We used a machine-learned model to estimate what the named method would give for every value below; these are not calculations or measurements. Some random noise has been added.

Entry for Mg(0001) on Sc2O3(110) (bixbyite type) with 4.4 S atoms per square nanometre trapped beneath the film (remark: this method failed a lab check: a work of adhesion's change between two substrates): estimated r2SCAN+rVV10 relaxed work of separation (impurity left on the energetically preferred surface) = 1.3 J/m².
The relaxed work of separation (impurity left on the energetically preferred surface) that estimated r²SCAN assigns to Cu(111) in contact with MoO3(100) (molybdite type) across an interface containing 3.5e14 atoms/cm² of Zr (remark: not checked against measurements) is 0.88 J/m².
The estimated r2SCAN+rVV10 value of the work of separation (relaxed separated slabs minus the joined interface, per unit area, with the impurity on its preferred side) for the Ta(110)/BaO-terminated BaTiO3(001) (cubic perovskite type) interface with 6.3e14 atoms/cm² of H (remark: this method failed a lab check: a work of adhesion's change between two substrates) is 0.7 J/m².
What does estimated r²SCAN give for the relaxed work of separation of Ni(111) on TaN(001) (rock salt structure) with Cl at 13.5 atoms per nm² between them (remark: not checked against measurements)? 1.68 J/m².
For reference, the estimated r²SCAN relaxed separation energy per unit area for a layer of TiN(001) on a substrate of SiO2(001) (α-cristobalite structure) with 6.3 O atoms per square nanometre sandwiched between them (remark: not checked against measurements) is 1.6 J/m².
Modelling an interface holding S at a coverage of 3/4 ML between Pd(111) and RuO2(110) (rutile type) (remark: not checked against measurements) with estimated r²SCAN, one finds that the interfacial work of separation (both surfaces relaxed, impurity retained by the one that binds it more strongly) is about 0.6 J/m².
Density functional theory with estimated r²SCAN puts the relaxed work of separation for an interface holding a sheet density of 8.6e14 N atoms per cm² between Ta(110) and Ti2N(111) (anti-rutile type) (remark: not checked against measurements) at about 2.8 J/m².
Estimated r²SCAN relaxed film-substrate work of separation for Ag(001)/RuB2(110) (ruthenium diboride type) with an amount of C equivalent to 0.50 ML between film and substrate (remark: not checked against measurements): 1.3 J/m².
When Cd(0001)/B-terminated AlB2(0001) (aluminium diboride type) with S impurities at 3.7e14 cm⁻² between film and substrate (remark: this method has passed no lab check, and failed one on pairs that react) is treated with estimated r2SCAN+rVV10, the relaxed adhesion energy (work per area to split the interface, minimized over which surface keeps the impurity) is 0.8 J/m².
Method: estimated r²SCAN; property: interfacial work of separation; structure: Ru(0001) bonded to HfO2(001) (baddeleyite structure) with an amount of B equivalent to 0.38 ML in between (remark: not checked against measurements); value: about 1.6 J/m².
Question: For the Au(111)/SrMoO4(001) (scheelite type) interface after the addition of 10.3 Cl atoms per square nanometre (remark: not checked against measurements), what is the relaxed film-substrate work of separation in estimated r²SCAN? Answer: 0.1 J/m².
With exchange and correlation described by estimated r2SCAN+rVV10, the relaxed work of adhesion for Ti2N(111) (anti-rutile type) covered first with 7.8 atoms/nm² of H and then with Nb(110) (remark: this method has passed no lab check, and failed one on pairs that react) is 3.1 J/m².
This section concerns the interface between Sb(0001) and TaSi2(10-11) (C40 type) containing 1.2e15 H atoms per square centimetre (remark: not checked against measurements), whose work of adhesion (energy per area to part the interface into relaxed surfaces, leaving the impurity where the energy is lower) in estimated r²SCAN is 0.01 J/m².
Note on Ag(001) on MgF2(100) (rutile type) with 4.8 atoms of Mn per square nanometre between them (remark: this method failed a lab check: a work of adhesion's change between two substrates): relaxed separation work (lower of the values for leaving the impurity on the film or on the substrate) with estimated r2SCAN+rVV10 is 0.5 J/m².
With the estimated r²SCAN functional, the work of separation (relaxed separated slabs minus the joined interface, per unit area, with the impurity on its preferred side) for a film of Rh(001) on O-terminated PdCoO2(0001) (delafossite type) with 1.3e15 Ti atoms per square centimetre at the interface (remark: not checked against measurements) works out to about 5.64 J/m².
Estimated relaxed work of adhesion for a layer of AgMg(110) on a substrate of MoB2(10-14) (rhombohedral MoB2 type) with a sheet density of 1.1e15 Cl atoms per cm² sandwiched between them (remark: not checked against measurements) (estimated r²SCAN): about 0.2 J/m².
In the estimated r²SCAN description of Zn(0001) bonded to Al2O3(0001) (corundum structure) with Cl at an areal density of 11.5 nm^-2 in between (remark: not checked against measurements), the work of separation (relaxed, with the impurity staying on whichever surface gives the lower energy) is 0.6 J/m².
